crystal; theory; remark; electron barrier from the first layer into the second [eV]
β-AlGaO3/β-AlxIn1−xGaO3 (x = 0.75) interface, (001) orientation, at the in-plane lattice constant of β-AlGaO3; an ML model of a dielectric-dependent hybrid+SOC; this method failed a lab check; -0.6
Ba0.5Ca0.5SnO3/BaSn0.5Ge0.5O3 on SrSnO3(001); an ML model of a dielectric-dependent hybrid+SOC; this method failed a lab check; -1.6
YScO3/PbTiO3 interface, (001) orientation, at the in-plane lattice constant of KTaO3; an ML model of a dielectric-dependent hybrid+SOC; this method failed a lab check; -3.1
BaTiO3/Na0.5Ag0.5Nb0.25Sb0.75O3 interface, (001) orientation, at the in-plane lattice constant of LaScO3; an ML model of a dielectric-dependent hybrid+SOC; this method failed a lab check; -0.6
La0.5Y0.5LuO3/Ba0.5Sr0.5HfO3 on BaTiO3(001); an ML model of a dielectric-dependent hybrid+SOC; this method failed a lab check; -1.4
PbHfO3/SrSnO3 interface, (001) orientation, at the in-plane lattice constant of PbHfO3; an ML model of a dielectric-dependent hybrid+SOC; this method failed a lab check; -0.9
YScO3/PbTiO3 interface, (001) orientation, at the in-plane lattice constant of SrTiO3; an ML model of a dielectric-dependent hybrid+SOC; this method failed a lab check; -3.3
β-Ga2O3/β-(AlxGa1−x)2O3 (x = 0.125) interface, (001) orientation, at the in-plane lattice constant of β-Al0.5Ga1.5O3; an ML model of a dielectric-dependent hybrid+SOC; this method failed a lab check; 0.2
β-Al0.25In0.25Ga1.5O3/β-Al1.25Ga0.75O3 on β-Ga2O3(010); an ML model of a dielectric-dependent hybrid+SOC; this method failed a lab check; 1.3
SrSnO3/SrZrO3 interface, (001) orientation, at the in-plane lattice constant of SrHfZn3; an ML model of a dielectric-dependent hybrid+SOC; this method failed a lab check; 1.6
KNbO3/BiInO3 interface, (001) orientation, at the in-plane lattice constant of PbSnO3; an ML model of a dielectric-dependent hybrid+SOC; this method failed a lab check; 1.2
LaInO3/KNbO3 interface, (001) orientation, at the in-plane lattice constant of PbSnO3; an ML model of a dielectric-dependent hybrid+SOC; this method failed a lab check; -2.0